Formula	Theory	Remark	Static dielectric constant
amorphous arsenic-tellurium-sulfur (9 at.% As, 41 at.% Te and 50 at.% S)	ML-r2SCAN	a learned potential made the glass	18.8
amorphous arsenic-selenium-sulfur (8 at.% As, 33 at.% Se and 59 at.% S)	ML-r2SCAN	a learned potential made the glass	6.08